Surrogate-model predictions

## I4/mcm Ta5Si3(101) on Fm-3m Au(111)
ML-r2SCAN+rVV10 results
work of separation per unit area: 3.2 J/m²

## TiSb2(110)/Bi2Te2Se(0001) interface
ML-r2SCAN+rVV10 results
remark: this method failed a lab check: work of separation
work of separation per unit area: 0.49 J/m²

## W5Si3(100)/Nb5B6(010) interface
ML-r2SCAN+rVV10 results
work of separation per unit area: 3.28 J/m²

## ThSe(100)/SiC(100) [F-43m] interface
ML-r2SCAN+rVV10 results
remark: this method failed a lab check: work of separation
work of separation per unit area: 3.9 J/m²

## LuMg(110)/YH2(111) interface
ML-r2SCAN+rVV10 results
work of separation per unit area: 1.59 J/m²

## GaP(111)B/KLaO2(0001) interface
ML-r2SCAN+rVV10 results
work of separation per unit area: 0.66 J/m²

## Cu2MgSiSe4(010)/BaF2(111) interface
ML-r2SCAN+rVV10 results
work of separation per unit area: 0.27 J/m²

## Cu2GeTe3(121)/Bi2O2Te(112) interface
ML-r2SCAN+rVV10 results
remark: this method failed a lab check: work of separation
work of separation per unit area: 0.59 J/m²

## Ti3AlN(110)/CsAu(100) interface
ML-r2SCAN+rVV10 results
remark: this method failed a lab check: work of separation
work of separation per unit area: 1.65 J/m²

## cubic CdSe(100)/CaSe(100) interface
ML-r2SCAN+rVV10 results
work of separation per unit area: 0.75 J/m²

## CuAl2(211)/MoC(11-20) interface
ML-r2SCAN+rVV10 results
work of separation per unit area: 3.46 J/m²

## Au(001) on VSi2(0001) (C40 structure)
ML-r2SCAN+rVV10 results
remark: this method has passed no lab check, and failed one on pairs that react
interface separation energy: 2.62 J/m²